## Cu<sub>2</sub>GeSiSe<sub>4</sub> (space group Pmn2<sub>1</sub>)
ML-DFT (r2SCAN) results
longitudinal piezoelectric d constant maximised over direction: 2.9 pC/N

## InCdSbSe (space group R3m)
ML-r2SCAN+rVV10 and r2SCAN results
longitudinal piezoelectric d constant maximised over direction: 1.8 pC/N